Within ML-r2SCAN with HSE06's shift, glassy silicon-arsenic-selenium (13 at.% Si, 37 at.% As and 50 at.% Se) (remark: a learned potential made the glass; this method failed a lab check) is found to have an estimated Tauc gap of 1.7 eV.

glassy Si32Zn2O66 was studied in ML-r2SCAN with HSE06's shift (remark: a learned potential made the glass; this method failed a lab check), where its estimated Tauc gap equals 6.7 eV.

Within ML-r2SCAN with HSE06's shift, glassy Si20Y12.7B4.1La4.1O34.9N24.3 (remark: a learned potential made the glass; this method failed a lab check) is found to have an estimated Tauc gap of 4.5 eV.

glassy Nb14.47Ti12.89Sc3.14Zr0.94O68.55 was studied in ML-r2SCAN with HSE06's shift (remark: a learned potential made the glass; this method failed a lab check), where its estimated Tauc gap equals 4.1 eV.

glassy Si25.1Al10.7B5.3O28.3N30.6 was studied in ML-r2SCAN with HSE06's shift (remark: a learned potential made the glass; this method failed a lab check), where its estimated Tauc gap equals 5.1 eV.

Al0.6Nb0.26La0.14O1.557N0.135 glass was studied in ML-r2SCAN with HSE06's shift (remark: a learned potential made the glass; this method failed a lab check), where its estimated Tauc gap equals 4.2 eV.

Within ML-r2SCAN with HSE06's shift, amorphous Si60La20Al15B5 oxide (remark: a learned potential made the glass; this method failed a lab check) is found to have an estimated Tauc gap of 6.6 eV.

glassy arsenic-antimony-phosphorus-tellurium (20 at.% As, 26 at.% Sb, 18 at.% P and 36 at.% Te) was studied in ML-r2SCAN with HSE06's shift (remark: a learned potential made the glass; this method failed a lab check), where its estimated Tauc gap equals 0.5 eV.

glassy tin-arsenic-antimony-selenium (16 at.% Sn, 43 at.% As, 10 at.% Sb and 31 at.% Se) was studied in ML-r2SCAN with HSE06's shift (remark: a learned potential made the glass; this method failed a lab check), where its estimated Tauc gap equals 0.6 eV.

Within ML-r2SCAN with HSE06's shift, glassy Si32.13Al7.23Y0.8O26.93N32.91 (remark: a learned potential made the glass; this method failed a lab check) is found to have an estimated Tauc gap of 5.0 eV.

Within ML-r2SCAN with HSE06's shift, glassy Ta27.1Ge1.7O71.2 (remark: a learned potential made the glass; this method failed a lab check) is found to have an estimated Tauc gap of 4.7 eV.

glassy germanium-arsenic-boron (32 at.% Ge, 7 at.% As and 61 at.% B) was studied in ML-r2SCAN with HSE06's shift (remark: a learned potential made the glass; this method failed a lab check), where its estimated Tauc gap equals 1.9 eV.

Within ML-r2SCAN with HSE06's shift, amorphous Ge32S27Te35Se6 (remark: a learned potential made the glass; this method failed a lab check) is found to have an estimated Tauc gap of 0.9 eV.

glassy Ga11.3P11.3Zn10.5In4.5O62.4 was studied in ML-r2SCAN with HSE06's shift (remark: a learned potential made the glass; this method failed a lab check), where its estimated Tauc gap equals 4.0 eV.

Within ML-r2SCAN with HSE06's shift, glassy Ta18.2Ti6.1Y5.7Zn1.9O68.1 (remark: a learned potential made the glass; this method failed a lab check) is found to have an estimated Tauc gap of 4.5 eV.

Within ML-r2SCAN with HSE06's shift, glassy silver-germanium-antimony-tellurium (16 at.% Ag, 7 at.% Ge, 39 at.% Sb and 38 at.% Te) (remark: a learned potential made the glass; this method failed a lab check) is found to have an estimated Tauc gap of 0.3 eV.

glassy La25.1Si12.4O62.5 was studied in ML-r2SCAN with HSE06's shift (remark: a learned potential made the glass; this method failed a lab check), where its estimated Tauc gap equals 5.7 eV.

Within ML-r2SCAN with HSE06's shift, glassy indium-germanium-antimony (32 at.% In, 47 at.% Ge and 21 at.% Sb) (remark: a learned potential made the glass; this method failed a lab check) is found to have an estimated Tauc gap of 0.3 eV.

Within ML-r2SCAN with HSE06's shift, glassy Te17.3Si9.3Ge6.7O66.7 (remark: a learned potential made the glass; this method failed a lab check) is found to have an estimated Tauc gap of 3.9 eV.

Within ML-r2SCAN with HSE06's shift, amorphous Ta45Hf34Zr21 oxide (remark: a learned potential made the glass; this method failed a lab check) is found to have an estimated Tauc gap of 4.8 eV.

Within ML-r2SCAN with HSE06's shift, glassy Nb24.3Hf2.6Si2.3O70.7 (remark: a learned potential made the glass; this method failed a lab check) is found to have an estimated Tauc gap of 4.2 eV.

Within ML-r2SCAN with HSE06's shift, glassy Hf21.5Zr16.2O36.1N26.2 (remark: a learned potential made the glass; this method failed a lab check) is found to have an estimated Tauc gap of 3.2 eV.

glassy Hf16.9P8.9Lu7.3O66.9 was studied in ML-r2SCAN with HSE06's shift (remark: a learned potential made the glass; this method failed a lab check), where its estimated Tauc gap equals 5.9 eV.

Within ML-r2SCAN with HSE06's shift, glassy Ta13.7Zr9.3Hf8.1O68.9 (remark: a learned potential made the glass; this method failed a lab check) is found to have an estimated Tauc gap of 4.8 eV.

amorphous Al47Hf32La16Ni5 oxide was studied in ML-r2SCAN with HSE06's shift (remark: a learned potential made the glass; this method failed a lab check), where its estimated Tauc gap equals 5.4 eV.

glassy germanium-arsenic-tellurium-sulfur (4 at.% Ge, 9 at.% As, 72 at.% Te and 15 at.% S) was studied in ML-r2SCAN with HSE06's shift (remark: a learned potential made the glass; this method failed a lab check), where its estimated Tauc gap equals 0.6 eV.

Within ML-r2SCAN with HSE06's shift, glassy germanium-antimony-tellurium-sulfur (35 at.% Ge, 31 at.% Sb, 24 at.% Te and 10 at.% S) (remark: a learned potential made the glass; this method failed a lab check) is found to have an estimated Tauc gap of 0.3 eV.

Within ML-r2SCAN with HSE06's shift, glassy Nb15.3Zr11.9La2.8Si1.2O68.8 (remark: a learned potential made the glass; this method failed a lab check) is found to have an estimated Tauc gap of 4.4 eV.

glassy indium-boron-selenium (33 at.% In, 6 at.% B and 61 at.% Se) was studied in ML-r2SCAN with HSE06's shift (remark: a learned potential made the glass; this method failed a lab check), where its estimated Tauc gap equals 1.4 eV.

glassy Nb28.24Sr0.58O71.18 was studied in ML-r2SCAN with HSE06's shift (remark: a learned potential made the glass; this method failed a lab check), where its estimated Tauc gap equals 4.1 eV.

Within ML-r2SCAN with HSE06's shift, glassy Lu14.7Ti13.6Hf7.5O64.2 (remark: a learned potential made the glass; this method failed a lab check) is found to have an estimated Tauc gap of 4.4 eV.

amorphous Lu56Fe27Te17 oxide was studied in ML-r2SCAN with HSE06's shift (remark: a learned potential made the glass; this method failed a lab check), where its estimated Tauc gap equals 3.9 eV.